Estimated by a model fitted to DFT

GeO2 in P42/mnm, migration of interstitial Mn, rutile, charge 0 | ML-estimated r2SCAN | long-range migration barrier: 0.35 eV
Y3Al5O12, C_O-V_O pair with charge 0, garnet | ML-predicted r2SCAN | kinetic barrier to long-range diffusion: 2.32 eV
MoS2, interstitially diffusing He with charge +2, bulk 2H | ML-r2SCAN | hopping barrier for long-range diffusion: 0.8 eV
C, Re(C) diffusing via V(C) carrying total charge +1, diamond-cubic | estimated HSE06 | migration energy: 8.14 eV
NiSi2 in Fm-3m, Cl_Si–V_Si pair, fluorite-type | ML-predicted r2SCAN | migration energy: 1.65 eV
SiC in P63mc, migration of interstitial N, 4H, charge -3 | ML-estimated r2SCAN | energy barrier for diffusion (excluding formation): 2.47 eV
YOF in R-3m, migration of interstitial La, rhombohedral, charge +3 | surrogate HSE06 | migration barrier: 2.45 eV
Sc2O3, Br interstitial [+1], bixbyite | surrogate HSE06 | migration barrier: 1.69 eV
In2O3 in Ia-3, N_O–V_O pair, q = -1, bixbyite | surrogate r2SCAN | diffusion barrier: 2.31 eV
BAs in F-43m, interstitial Ge atoms in charge state +4, zinc-blende | surrogate r2SCAN | migration barrier: 2.66 eV
LaAlO3, W atom at an interstitial site with charge +4, rhombohedral | estimated r2SCAN | rate-limiting migration barrier: 2.28 eV
Si2N2O in Cmc21, diffusing Ga interstitials in charge state -1, orthorhombic | surrogate r2SCAN | migration energy: 0.71 eV
MgO in Fm-3m, Na(i) [+1], rock-salt | surrogate r2SCAN | migration enthalpy: 1.09 eV
SiO2 in P3221, N interstitial [+1], α-quartz | surrogate r2SCAN | migration energy: 1.35 eV
Ge, P_i in the +1 charge state, diamond-cubic | ML-predicted HSE06 | migration barrier: 0.45 eV
cubic SiGe in #216, diffusion of interstitial vanadium, ordered zinc-blende, q=+1 | ML-estimated r²SCAN | migration barrier: 1.08 eV